Neural-network predictions for materials that may not exist.

ML-r2SCAN gives orthorhombic Ba<sub>2</sub>GeS<sub>3</sub>F<sub>2</sub> (#62) a hole effective mass m<sub>h</sub>* of 2.36 m_0. ML-r2SCAN predicts that monoclinic NaSi<sub>2</sub>N<sub>3</sub> (#14) has a hole effective mass m<sub>h</sub>* of 2.44 m_0. ML-r2SCAN gives CaTiIrO6 (P-31c) a hole effective mass m<sub>h</sub>* of 4.9 m_0. ML-r2SCAN+rVV10 gives orthorhombic CsY<sub>2</sub>AgS<sub>4</sub> (#63) a hole effective mass m<sub>h</sub>* of 0.90 m_0. ML-r2SCAN gives LuSc3O6 (R-3) a hole effective mass m<sub>h</sub>* of 3.6 m_0. ML-r2SCAN+rVV10 predicts that Ba2FeSi3SbS9 (P1) has a hole effective mass m<sub>h</sub>* of 12.7 m_0. ML-r2SCAN predicts that SrZnAl2S5 (C222) has a hole effective mass m<sub>h</sub>* of 1.35 m_0. ML-r2SCAN predicts that tetragonal Ba<sub>2</sub>Hg<sub>2</sub>OS<sub>2</sub>F<sub>2</sub> (#139) has a hole effective mass m<sub>h</sub>* of 1.30 m_0. ML-r2SCAN predicts that monoclinic LiInSe<sub>4</sub>S<sub>4</sub> (#14) has a hole effective mass m<sub>h</sub>* of 1.78 m_0. ML-r2SCAN+U predicts that rhombohedral Ca<sub>2</sub>MnZrO<sub>6</sub> (#146) has a hole effective mass m<sub>h</sub>* of 4.9 m_0. ML-r2SCAN gives cubic RbGd(SO<sub>4</sub>)<sub>2</sub> (#216) a hole effective mass m<sub>h</sub>* of 7.4 m_0. ML-r2SCAN predicts that cubic Tl<sub>5</sub>B<sub>5</sub>Te<sub>4</sub>S<sub>6</sub>O<sub>40</sub> (#202) has a hole effective mass m<sub>h</sub>* of 13.3 m_0. ML-r2SCAN+rVV10 gives triclinic C<sub>7</sub>H<sub>7</sub>Ag<sub>2</sub>IO<sub>8</sub>S (#2) a hole effective mass m<sub>h</sub>* of 5.3 m_0. ML-r2SCAN predicts that triclinic CaMg<sub>2</sub>ZrAg<sub>4</sub>S<sub>7</sub> (#2) has a hole effective mass m<sub>h</sub>* of 0.75 m_0. ML-r2SCAN+rVV10 predicts that monoclinic NiH<sub>3</sub>CNO<sub>2</sub> (#15) has a hole effective mass m<sub>h</sub>* of 4.3 m_0. ML-r2SCAN predicts that monoclinic FrCsCuF<sub>5</sub> (#6) has a hole effective mass m<sub>h</sub>* of 15.5 m_0. ML-r2SCAN+U predicts that orthorhombic Cu<sub>2</sub>(PS<sub>4</sub>)(SH) (#58) has a hole effective mass m<sub>h</sub>* of 1.91 m_0. ML-r2SCAN, averaged at 300 K, over all directions predicts that triclinic Y<sub>3</sub>Lu<sub>2</sub>Sc<sub>4</sub>Al<sub>7</sub>O<sub>24</sub> (#2) has a mean hole effective mass m<sub>h</sub>* of 3.6 m_0. ML-r2SCAN+U predicts that monoclinic Mg<sub>3</sub>Mn<sub>3</sub>Zn<sub>2</sub>O<sub>8</sub> (#6) has a hole effective mass m<sub>h</sub>* of 4.5 m_0. ML-r2SCAN gives cubic Ba<sub>2</sub>PbZrO<sub>6</sub> (#225) a hole effective mass m<sub>h</sub>* of 1.88 m_0. ML-r2SCAN+rVV10 predicts that tetragonal AgZnGaTe<sub>3</sub> (#122) has a hole effective mass m<sub>h</sub>* of 0.47 m_0. ML-r2SCAN+U gives hexagonal U<sub>3</sub>Mn<sub>2</sub>CuO<sub>12</sub> (#176) a hole effective mass m<sub>h</sub>* of 3.8 m_0. ML-r2SCAN+rVV10 predicts that tetragonal ordered AgI<sub>0.25</sub>Br<sub>0.25</sub>Cl<sub>0.5</sub> (#82) has a hole effective mass m<sub>h</sub>* of 1.44 m_0. ML-HSE06 with spin-orbit coupling where it matters, averaged at 300 K, over all directions gives orthorhombic MgCd<sub>7</sub>Hg<sub>7</sub>Te<sub>8</sub>Se<sub>7</sub> (#36) an avg. m<sub>h</sub>* at the HSE06 level of 0.63 m_0.